Values estimated by a neural network (not simulated directly).

Task: estimate the ML-r2SCAN result for Ca8CoGa2 (C2/m).
Answer: longitudinal wave speed cL 4.3 km s⁻¹